Zn₁₃Rh₄Tm₃ (space group No. 223) by ML-DFT (r2SCAN) (remark: 4f levels left out) -> predicted VBM–CBM gap 0.00 eV
In₃Y (space group No. 63) by ML-hybrid DFT (HSE06) -> predicted VBM–CBM gap 0.00 eV
1L-PtTe₂ contacted by ZrSiTe by ML-r²SCAN+rVV10 with HSE06 band edges (remark: this method failed a lab check) -> n-type Schottky barrier height 0.95 eV
Rh3Si2 (space group P-3m1) by ML-DFT (r2SCAN) -> predicted VBM–CBM gap 0.00 eV
In₂₄Sc₇YS₄₈ (space group No. 146) by ML-hybrid DFT (HSE06) -> E_form -1.02 eV per atom
ThSi2O6 (space group P1) by ML-DFT (r2SCAN) -> electronic dielectric permittivity ε_el (r2SCAN meta-GGA) 3.07
Co2NbGe (space group Fm-3m), (111) surface by ML-DFT (PBEsol) -> work function Φ 4.98 eV
ZrAl₃Si₄Ru₄ (space group No. 62), neutral Zr vacancy defect (VZr), under zirconium-rich conditions by ML-DFT (r2SCAN) -> ΔE_f 3.21 eV
Na6Sn8NbBr24 (space group C2/c), (100) surface by ML-DFT (r2SCAN) -> ionization potential 4.88 eV
Y₄Sb₃Te₃S₃ (space group No. 119) by ML-DFT (r2SCAN) -> bulk resistivity at room temperature 22.2 μΩ cm
MnTl3Ga4Se9 (space group P-1) by ML-r²SCAN+rVV10 -> average electron effective mass 1.50 m₀
A15 W(100)/sodalite-type Ca₄Al₆O₁₃(100) interface by ML-r²SCAN+rVV10 with HSE06 band edges (remark: this method failed a lab check) -> n-type Schottky barrier height 1.39 eV
Zn₄P₃O₁₂ (space group No. 113) by ML-r²SCAN+U -> predicted VBM–CBM gap 0.00 eV
Bi₃Co₂Sr₃ (space group No. 63), (041) facet by ML-DFT (r2SCAN) -> work function Φ 2.66 eV
trigonal SrMg₂N₂(0001) on top of cubic Ge(110) by ML-r²SCAN+rVV10 with HSE06 band edges -> barrier height for holes going from SrMg₂N₂ to Ge -0.86 eV
GaIrNiTi (space group No. 216) by ML-DFT (r2SCAN) -> predicted VBM–CBM gap 0.00 eV
BaPt4Ge2 (space group P42/mnm), (100) surface by ML-r²SCAN+rVV10 -> work function Φ 2.51 eV
93Nb₂O₅·7Ga₂O₃ glass by ML-r²SCAN with HSE06's shift (remark: a learned potential made the glass; this method failed a lab check) -> predicted Tauc band gap 4.17 eV
Li8La2Zr12As3P13 (space group I4/mmm), (001) surface by ML-DFT (r2SCAN) -> work function Φ 2.93 eV
B1 ErAs(100)/monoclinic Ga₂O₃(100) interface by ML-r²SCAN+rVV10 with HSE06 band edges (remark: this method failed a lab check; 4f levels left out) -> n-type Schottky barrier height 0.18 eV
Li2IBr·2H2O (space group Pmm2), Sn on Li's site by ML-r²SCAN with HSE06 band edges (remark: further charges may be stable) -> charge-state transition level (+1/0) referenced to the VBM 3.61 eV
AgNiSc₂C (space group No. 146) by ML-DFT (r2SCAN) -> ω_p 2.96 eV
Pt₃Mo (space group No. 139), neutral Mo vacancy defect (VMo), under molybdenum-rich conditions by ML-DFT (r2SCAN) -> ΔE_f 1.50 eV
Al₀.₈₁₂₅In₀.₁₈₇₅As–Al₀.₈₁₂₅Ga₀.₁₈₇₅As₀.₅₆₂₅P₀.₄₃₇₅ heterointerface, strained to GaAs (001) by ML-HSE06 + SOC (remark: this method failed a lab check) -> barrier height for holes going from In₀.₁₈₇₅Al₀.₈₁₂₅As to Al₀.₈₁₂₅Ga₀.₁₈₇₅As₀.₅₆₂₅P₀.₄₃₇₅ 0.23 eV